Values estimated by a neural network for possibly hypothetical materials:

We ran ML-r2SCAN+rVV10 on amorphous Zn69Te18W13 oxide (remark: a learned potential made the glass) and found that its Young's modulus is 66 GPa.
We ran ML-r2SCAN+rVV10 on amorphous As42Ge9W49 (remark: a learned potential made the glass) and found that its Young's modulus is 108 GPa.
When Te₆₀S₄₀ glass is calculated with ML-r2SCAN+rVV10 (remark: a learned potential made the glass), the Young's modulus is 17.3 GPa.
When amorphous Si49Al28B17Ti6 oxide is calculated with ML-r2SCAN+rVV10 (remark: a learned potential made the glass), the Young's modulus is 68 GPa.